Machine-learning estimates, not calculations

* zinc-blende GaAs in F-43m, Cu on Ga's site next to Mg on Ga's site: ML-predicted HSE06 binding energy (Cu_Ga^{2-} + Mg_Ga^{-} -> (Cu_Ga–Mg_Ga)^{3-}, positive = bound) -0.55 eV